Estimates, from a fitted model

Each compound, then its ML-estimated bulk modulus K [gigapascals]
GaZr₇ | 95
BO | 43.1
NiH₆SO₆ | 38.7
Sr2BaCu2(BiO4)2 | 74
SrKF₃ | 43.7
V₂Tm | 91
Ba2CoMgO6 | 101
Te₀.₀₃O₀.₉₇ | 7.1
BeBr2F4 | 13.0
Si₃Te | 43.7
Mo₂Ce₂O₇ | 160
Cd₆Nb₃Si₆O₅ | 103
W₂Rb₃BrO₇ | 25.1
In5Cu6 | 85
Ru₃As | 248
SrSiS3 | 38.5
PAsS | 14.0
tetragonal AlCsTe₂ (I4̄2d, #122) | 15.0
CoPr₂O₄ | 134
GdDyO₃ | 147
Si₀.₉₆Ge₀.₀₄C₁.₀₁₇B₀.₀₁₅ | 209
Sr₄CdRb₂N₄ | 44.7
Cu₀.₁₆₂Ag₀.₀₁₈HfSe₂ | 64
In₄AlS₈ | 54